Learned estimates of DFT results:

We ran ML-HSE06 on Cu₃Co₃Si₆As₄P₈ (space group I2₁3, No. 199) and found that its estimated band gap is 0.78 eV.